# Approximate values from a learned model for real and hypothetical materials (not calculations)

two-layer TlSe (bulk space group 194) was studied in ML-r2SCAN+rVV10 (remark: this method failed a lab check), where its work of separation W_sep equals 0.35 J m-2.